Estimated by a model fitted to DFT

We ran ML-predicted r2SCAN+rVV10 on the fcc Al(100)/Ruddlesden-Popper Ca3Ti2O7(100) interface (remark: this method failed a lab check: work of separation) and found that its work of separation is 1.42 J/m2.

We ran ML-predicted r2SCAN+rVV10 on the hexagonal Ru(0001)/fcc Ag(100) interface and found that its work of separation is 2.95 J/m2.

When the hexagonal Hf(0001)/hexagonal Al5C3N(0001) interface is calculated with ML-predicted r2SCAN+rVV10 (remark: this method failed a lab check: work of separation), the work of separation is 3.3 J/m2.

We ran ML-predicted r2SCAN+rVV10 on the tetragonal Hf2Si(001)/cubic RuAl(110) interface and found that its work of separation is 4.57 J/m2.

We ran ML-predicted r2SCAN+rVV10 on the orthorhombic V2B3(010)/orthorhombic PdGe(011) interface and found that its work of separation is 3.16 J/m2.

When the tetragonal Ta2B(001)/tetragonal BaSrTi2O6(110) [perovskite (100)] interface is calculated with ML-predicted r2SCAN+rVV10 (remark: this method failed a lab check: work of separation), the work of separation is 3.38 J/m2.

When the hexagonal MoSe2(0001)/rhombohedral CaCO3(0001) interface is calculated with ML-predicted r2SCAN+rVV10, the work of separation is 0.26 J/m2.

We ran ML-predicted r2SCAN+rVV10 on the rhombohedral NaScO2(10-14)/TiO2(100) [P42/mnm] interface and found that its work of separation is 0.43 J/m2.

When the hexagonal Be(10-11)/cubic InP(110) interface is calculated with ML-predicted r2SCAN+rVV10 (remark: this method failed a lab check: work of separation), the work of separation is 1.68 J/m2.

We ran ML-predicted r2SCAN+rVV10 on the bcc Nb(100)/Heusler Co2FeSi(111) interface and found that its work of separation is 4.98 J/m2.

We ran ML-predicted r2SCAN+rVV10 on P-6m2 WC(11-20) on R-3m RbLaSe2(0001) (remark: this method failed a lab check: work of separation) and found that its work of separation is 0.32 J/m2.

We ran ML-predicted r2SCAN+rVV10 on the cubic V3Si(100)/tetragonal CaO2(001) interface (remark: this method failed a lab check: work of separation) and found that its work of separation is 7.96 J/m2.

When the orthorhombic As2O5(100)/rhombohedral TlBiS2(10-14) interface is calculated with ML-predicted r2SCAN+rVV10, the work of separation is 1.27 J/m2.

When the tetragonal CuGaS2(103)/monoclinic Te2O5(001) interface is calculated with ML-predicted r2SCAN+rVV10, the work of separation is 1.15 J/m2.

When the α-Ga(111)/cubic DyH2(110) interface is calculated with ML-predicted r2SCAN+rVV10, the work of separation is 1.52 J/m2.

When the cubic TmAu(111)/α2-Ti3Al(0001) interface is calculated with ML-predicted r2SCAN+rVV10, the work of separation is 2.87 J/m2.

We ran ML-predicted r2SCAN+rVV10 on the hexagonal Be(0001)/tetragonal CoGa3(111) interface and found that its work of separation is 2.23 J/m2.

When Cu(001) on MoO3(100) (molybdite structure) is calculated with ML-predicted r2SCAN+rVV10 (remark: this method failed a lab check: a work of adhesion's change between two substrates), the work of separation is 1.13 J/m2.

We ran ML-predicted r2SCAN+rVV10 on Ni(001) on B-ended ScB2(0001) (aluminium diboride structure) (remark: this method has passed no lab check, and failed one on pairs that react) and found that its work of separation is 5.62 J/m2.

We ran ML-predicted r2SCAN+rVV10 on the orthorhombic Nb5B6(010)/orthorhombic CaTi2O4(010) interface and found that its work of separation is 3.91 J/m2.

We ran ML-predicted r2SCAN+rVV10 on the β-K2SO4(100)/cubic MgAl2O4(111) interface and found that its work of separation is 1.85 J/m2.

When the β-Ta2N(11-2-1)/fcc Ni(110) interface is calculated with ML-predicted r2SCAN+rVV10, the work of separation is 4.19 J/m2.

When the orthorhombic Sc2Te3(001)/pyrochlore Ca2Ta2O7(110) interface is calculated with ML-predicted r2SCAN+rVV10, the work of separation is 0.64 J/m2.

When the bcc K(110)/bcc Mo(111) interface is calculated with ML-predicted r2SCAN+rVV10, the work of separation is 1.06 J/m2.